ML-DFT-HSE06 predicts that a W atom occupying a Nb lattice site (WNb) in corundum-type Nb$_2$Mg$_4$O$_9$ (remark: further charges may be stable) has a transition level ε(+/0) measured from the VBM of 4.11 eV.

ML-DFT-HSE06 gives interstitial O in BaZnSb2O5 (space group Pnma) (remark: further charges may be stable) a transition level ε(+/0) measured from the VBM of 0.64 eV.

ML-DFT-HSE06 predicts that an In atom occupying a Cd lattice site (InCd) in Sn$_2$CdBeAs$_4$ (space group I$\bar{4}$) (remark: further charges may be stable) has a transition level ε(+/0) measured from the VBM of 0.84 eV.

ML-r²SCAN+rVV10 with HSE06 band edges predicts that B on the Sn site (BSn) in B$_4$SnSe$_7$ (space group Pc) (remark: further charges may be stable) has a transition level ε(+/0) measured from the VBM of 0.82 eV.

ML-DD-RSH-CAM predicts that a Ca atom occupying a Ba lattice site (CaBa) in NbGaBa$_2$O$_6$ (space group Fm$\bar{3}$m) (remark: further charges may be stable) has a transition level ε(+/0) measured from the VBM of 0.97 eV.

ML-DFT-HSE06 predicts that an Al atom occupying a Mg lattice site (AlMg) in olivine-type Mg$_2$GeS$_4$ (remark: further charges may be stable) has a transition level ε(+/0) measured from the VBM of 2.90 eV.

ML-DFT-HSE06 predicts that a vanadium-site vacancy ($\mathrm{v_{V}}$) in P$_4$V$_2$O$_{11}$ (space group P$\bar{1}$) (remark: further charges may be stable) has a transition level ε(+/0) measured from the VBM of 0.30 eV.

ML-DFT-HSE06 predicts that an In atom occupying a Cd lattice site (InCd) in ordered CdGe$_{0.5}$Si$_{0.5}$P$_2$ (space group I$\bar{4}$) (remark: further charges may be stable) has a transition level ε(+/0) measured from the VBM of 2.03 eV.

ML-r²SCAN with HSE06 band edges predicts that a Pd atom occupying a Sr lattice site (PdSr) in HfSrS$_3$ (space group Pnma) (remark: further charges may be stable) has a transition level ε(+/0) measured from the VBM of 0.48 eV.

ML-DFT-HSE06 gives a Sn atom occupying a Ga lattice site (SnGa) in AlGa$_2$P$_3$ (space group I$\bar{4}$m2) (remark: further charges may be stable) a transition level ε(+/0) measured from the VBM of 2.21 eV.

ML-DFT-HSE06 predicts that cobalt substituting for strontium (Co$_{\mathrm{Sr}}$) in Sr$_{3}$InRhO$_{6}$ (space group R$\bar{3}$c, No. 167) (remark: further charges may be stable) has a transition level ε(+/0) measured from the VBM of 0.42 eV.

ML-DFT-HSE06 predicts that an Al atom occupying a Mg lattice site (AlMg) in Pt$_2$PdMgO$_6$ (space group Cmmm) (remark: further charges may be stable) has a transition level ε(+/0) measured from the VBM of 1.81 eV.

ML-DFT-HSE06 gives a N atom occupying a C lattice site (NC) in SiC (space group P6$_3$mc) (remark: further charges may be stable) a transition level ε(+/0) measured from the VBM of 2.94 eV.

ML-r²SCAN+rVV10 with HSE06 band edges gives Te on Cd's site in BeCd4Te5 (space group I-4m2) (remark: further charges may be stable) a transition level ε(+/0) measured from the VBM of 0.37 eV.

ML-r²SCAN with HSE06 band edges gives Si on C's site in Rb2Hf2C5N10 (space group Fmm2) (remark: further charges may be stable) a transition level ε(+/0) measured from the VBM of 1.01 eV.

ML-DFT-HSE06 predicts that a P atom occupying a Si lattice site (PSi) in SiO$_2$ (space group P3$_2$21) (remark: further charges may be stable) has a transition level ε(+/0) measured from the VBM of 6.05 eV.

ML-DFT-HSE06 predicts that the O self-interstitial ($\mathrm{O_{i}}$) in MoCaO$_4$ (space group Pnma) (remark: further charges may be stable) has a transition level ε(+/0) measured from the VBM of 1.38 eV.

ML-DFT-HSE06 predicts that S vacancy in BaGaAlS4 (space group P4/nbm) (remark: further charges may be stable) has a transition level ε(+/0) measured from the VBM of 1.74 eV.

ML-r²SCAN with HSE06 band edges predicts that a Tb dopant on an Ag site in AgInS$_{2}$ (space group Pna2$_{1}$, no. 33) (remark: further charges may be stable; 4f levels left out) has a transition level ε(+/0) measured from the VBM of 1.57 eV.

ML-DFT-HSE06 gives an Al atom occupying a Si lattice site (AlSi) in HgCuAgSiS$_4$ (space group I$\bar{4}$) (remark: further charges may be stable) a transition level ε(+/0) measured from the VBM of 0.07 eV.

ML-r²SCAN with HSE06 band edges gives a La atom occupying a Sr lattice site (LaSr) in Eu$_2$SrO$_4$ (space group I4$_1$/a) (remark: further charges may be stable) a transition level ε(+/0) measured from the VBM of 3.22 eV.

ML-DFT-HSE06 gives a Br atom occupying an O lattice site (BrO) in ScAgO$_2$ (space group R$\bar{3}$m) (remark: further charges may be stable) a transition level ε(+/0) measured from the VBM of 3.09 eV.

ML-DFT-HSE06 predicts that a Pr atom occupying a Cd lattice site (PrCd) in BeCdS$_2$ (space group Pna2$_1$) (remark: further charges may be stable; 4f levels left out) has a transition level ε(+/0) measured from the VBM of 3.17 eV.

ML-DFT-HSE06 gives a Sm atom occupying a Sr lattice site (SmSr) in In$_2$Sr$_2$O$_5$ (space group Ima2) (remark: further charges may be stable; 4f levels left out) a transition level ε(+/0) measured from the VBM of 2.31 eV.

ML-DFT-HSE06 gives a Ta atom occupying a Zr lattice site (TaZr) in ZrSr$_2$GeO$_6$ (space group P4mm) (remark: further charges may be stable) a transition level ε(+/0) measured from the VBM of 4.40 eV.

ML-r²SCAN with HSE06 band edges gives an Al atom occupying a Zn lattice site (AlZn) in stannite-type ZnAg$_2$GeS$_4$ (remark: further charges may be stable) a transition level ε(+/0) measured from the VBM of 1.72 eV.

ML-r²SCAN with HSE06 band edges gives an O atom occupying a N lattice site (ON) in Mg$_2$CaN$_2$ (space group P$\bar{3}$m1) (remark: further charges may be stable) a transition level ε(+/0) measured from the VBM of 3.27 eV.

ML-r²SCAN with HSE06 band edges predicts that a Ba atom occupying a K lattice site (BaK) in K$_2$SnN$_6$H$_{12}$ (space group R$\bar{3}$) (remark: further charges may be stable) has a transition level ε(+/0) measured from the VBM of 3.79 eV.

ML-r²SCAN with HSE06 band edges gives a Pm atom occupying a Ba lattice site (PmBa) in Ba$_3$P$_2$O$_8$ (space group R$\bar{3}$m) (remark: further charges may be stable; 4f levels left out) a transition level ε(+/0) measured from the VBM of 5.87 eV.

ML-DFT-HSE06 gives In on Si's site in SiSe2 (space group Ibam) (remark: further charges may be stable) a transition level ε(+/0) measured from the VBM of 0.19 eV.

ML-r²SCAN with HSE06 band edges gives Ta on the Ba site (TaBa) in triple perovskite Ta$_2$CoBa$_3$O$_9$ (remark: further charges may be stable) a transition level ε(+/0) measured from the VBM of 3.46 eV.

ML-DFT-HSE06 predicts that a Mg atom occupying a Cd lattice site (MgCd) in SnCdCu$_2$Te$_4$ (space group I$\bar{4}$2m) (remark: further charges may be stable) has a transition level ε(+/0) measured from the VBM of 0.01 eV.